# Estimates from a network trained on simulations for materials that may not exist (not simulated directly)

According to ML-DFT (r2SCAN), Ti and Si on each other's sites in Ti11Si5 [I4/mmm] (charge: 0) has an energy required to interchange two atoms on nearby lattice sites of 1.86 eV.